ML estimates for real and hypothetical materials.

With ML-r2SCAN+rVV10, we obtain for non-crystalline (SiO₂)₀.₆₄₉(Na₂O)₀.₂₇₇(P₂O₅)₀.₀₇₄ (remark: a learned potential made the glass) a dens. of 2.38 g/cm³.
With ML-r2SCAN+rVV10, we obtain for non-crystalline Si₇As₁₁Se₅₈S₂₄ (at.%) (remark: a learned potential made the glass) a dens. of 3.56 g/cm³.
With ML-r2SCAN+rVV10, we obtain for non-crystalline (HfO₂)₀.₇₄₆(SiO₂)₀.₂₁₈(P₂O₅)₀.₀₃₆ (remark: a learned potential made the glass) a dens. of 7.29 g/cm³.
Calculations on a-Mo₅₃Fe₄₇ (at.%) with ML-DFT-r2SCAN (remark: a learned potential made the glass) yield a dens. of 9.18 g/cm³.
Calculations on amorphous Lu92Mo8 oxide with ML-r2SCAN+rVV10 (remark: a learned potential made the glass) yield a dens. of 8.95 g/cm³.
With ML-r2SCAN+rVV10, we obtain for non-crystalline GeO₂–ZrO₂ (92 mol% GeO₂, 8 mol% ZrO₂) (remark: a learned potential made the glass) a dens. of 3.72 g/cm³.
With ML-r2SCAN+rVV10, we obtain for non-crystalline (SnO₂)₀.₄₃₁(In₂O₃)₀.₁₉₈(BaO)₀.₃₇₁ (remark: a learned potential made the glass) a dens. of 6.14 g/cm³.
With ML-r2SCAN+rVV10, we obtain for amorphous Ba52Si48 oxynitride with 21% N (remark: a learned potential made the glass) a dens. of 4.47 g/cm³.